Provenance: each value below was estimated by a machine-learned model emulating the named method, and none was calculated or measured. Some random noise has been added.

If ML-estimated DFT-HSE06 is used for a complex of interstitial W and interstitial B (Wᵢ–Bᵢ) in zinc-blende SiGe (modeled as an ordered alloy), the resulting E_bind for neutral defects (positive means attraction) is 1.6 eV.
For reference, the ML-estimated DFT-r2SCAN segregation energy (best interface site versus semiconductor bulk, negative values favour pile-up) for one Te atom in place of a host Si atom at the interface of SiGe(110) with an overlayer of Pb (remark: an idealized interface) is about -2.8 eV.
With exchange and correlation described by ML-estimated DFT-HSE06, the binding energy (positive if they attract) (between neutral defects) for As-site N neighboring Mo at an interstitial site (N_As–Moᵢ) in zinc-blende boron arsenide is 2.0 eV.
This section concerns As on N's site next to Bi on N's site in wurtzite AlN (P63mc), whose E_bind (> 0 is attractive) for neutral defects in ML-estimated DFT-HSE06 is 1.10 eV.
System: the complex formed when the N interstitial joins a vacancy whose nearest neighbours include three Sn in Si; functional: ML-estimated DFT-HSE06; trapping energy (energy released when the neutral cluster binds one more neutral interstitial): 3.0 eV.
This section concerns an overlayer of Mo(110) on Ta3N5(110) with F at a coverage of 0.12 ML at the buried interface (remark: not checked against measurements), whose relaxed work of separation (impurity left on the energetically preferred surface) in ML-estimated DFT-r2SCAN is 1.9 J/m2.
Going by ML-estimated DFT-r2SCAN, the dopant segregation energy for a substitutional Ga atom at the boundary between Si(110) and a film of Lu (remark: an idealized interface) should be -0.94 eV.
The ML-estimated DFT-HSE06 incremental interstitial binding energy for diamond-cubic Ge (Fd-3m) containing an interstitial Au atom attached to a monovacancy with three Se substituted in its first shell (remark: all defects neutral) is about 2.64 eV.
Within the ML-estimated DFT-r2SCAN approximation, the work of separation (relaxed separated slabs minus the joined interface, per unit area, with the impurity on its preferred side) for the Mo(110)/V-ended V3Si(001) interface after the addition of 1.0e15 atoms/cm² of H (remark: not checked against measurements) takes the value 2.9 J/m2.
Method: ML-estimated DFT-HSE06; property: association energy for neutral defects (energy cost of separating the pair); structure: the ruthenium-tantalum pair (Ru(Zr)–Ta(i)) in zircon (ZrSiO4); value: about 9.07 eV.
